# A fitted model's guesses for known or invented materials (not calculations)

Compound & Symmetry & Method & Result \\
\hline
cubic Gd6Y2SiSeO13 & Ia-3 & ML-HSE06 & high-frequency dielectric constant ε_∞ 3.91 \\
AgAlGe2O6 & C2/c & ML-r²SCAN & high-frequency dielectric constant ε_∞ 3.08 \\
rhombohedral RbSbO3 & R-3 & ML-r²SCAN & high-frequency dielectric constant ε_∞ 3.04 \\
CdSrF6 & R-3 & ML-HSE06 & high-frequency dielectric constant ε_∞ 2.42 \\
tetragonal SrBi2Pa2O9 & I4/mmm & ML-HSE06 & high-frequency dielectric constant ε_∞ 5.15 \\
hexagonal SrGaPO & P63mc & ML-HSE06 & high-frequency dielectric constant ε_∞ 5.90 \\
Be2SiCN4 & I-42m & ML-r²SCAN & high-frequency dielectric constant ε_∞ 4.41 \\
double perovskite Cs2NaHoCl6 & - & ML-HSE06 & high-frequency dielectric constant ε_∞ 2.67 \\
Hf3CuHg2O9 & P-421m & ML-r²SCAN & optical dielectric constant calculated with r2SCAN 5.53 \\
tetragonal LiAg5Se2S & I4/mmm & ML-HSE06 & high-frequency dielectric constant ε_∞ 8.4 \\
orthorhombic Bi2CuSbSe5 & Pnma & ML-r²SCAN & optical dielectric constant calculated with r2SCAN 16.3 \\
ScTa2O6 & P42/mnm & ML-PBEsol+U & high-frequency dielectric constant ε_∞ 6.46 \\
monoclinic CaTaIrO5 & C2/m & ML-r²SCAN & optical dielectric constant calculated with r2SCAN 5.34 \\
Bi2GeSe4 & R-3m & ML-r²SCAN & high-frequency dielectric constant ε_∞ 19.9 \\
cubic (NH4)2NaScF6 & Fm-3m & ML-r²SCAN & optical dielectric constant calculated with r2SCAN 2.12 \\
tetragonal LiRa2ReO6 & I4/m & ML-r²SCAN & high-frequency dielectric constant ε_∞ 4.51 \\